Properties predicted by machine learning for known or invented materials (not first-principles results):

Calculations on ZnNiGe<sub>4</sub>Ir<sub>4</sub>Au<sub>4</sub> (#87) with ML-DFT (r2SCAN) yield a shear modulus G of 41 GPa.